# Estimates from a network trained on simulations for real and hypothetical materials

Sc-Ga-Ag-Rh compound Sc24Ga4AgRh7 (Immm)
functional: ML-r2SCAN meta-GGA
product of resistivity and electron mean free path along the most favourable axis: 32.2 ×10⁻¹⁶ Ω m²

Cd8MnMg9HfSe10S10 (P-1)
functional: ML-r2SCAN+rVV10
highest longitudinal-optic mode frequency at the Brillouin zone centre: 366 1/cm

BaHf2Cu4Ge4 (barium hafnium copper germanide) (Immm)
functional: ML-r2SCAN meta-GGA
minimum Drude plasma frequency over polarization directions: 2.22 eV

Ba2NiPd3Ge4 (barium nickel palladium germanide) (P-4m2)
functional: ML-r2SCAN meta-GGA
imaginary part of the interband dielectric function at 3 eV: 6.06

SrWCoP2 (I-4m2)
functional: ML-r2SCAN meta-GGA
saturation magnetization: 0.063 T

copper zinc germanium selenide (001)/antimony selenide (101) heterojunction
functional: ML-r2SCAN+rVV10 with HSE06 band edges
electron barrier from Sb2Se3 into Cu2ZnGeSe4: 0.36 eV

Mn2Fe6Ni20B6Mo3 (C2/m)
functional: ML-r2SCAN meta-GGA
T_vis of a 10 nm film: 16.9 %

Hf2Mg2TiGe2PtO14 (P-1)
functional: ML-r2SCAN meta-GGA
vibrational free energy at 600 K: -28 meV per atom

KBi(NO3)F3 (P21/c)
functional: ML-r2SCAN meta-GGA
average sound speed v_avg: 1.81 km s⁻¹

SmMoO3 (samarium molybdenum oxide) (R-3)
functional: ML-r2SCAN+U shifted to the HSE06 gap
lowest photon energy with direct absorption coefficient α_dir ≥ 10 μm⁻¹: 3.71 eV

InVLiKSO8 (P1)
functional: ML-r2SCAN meta-GGA
energy of cohesion: 4.77 eV per atom

ZnMn4O5 (zinc manganese oxide) (I-4)
functional: ML-r2SCAN+U shifted to the HSE06 gap
limiting efficiency of a 0.5-micrometre-thick solar cell based on the direct absorption spectrum: 17.9 %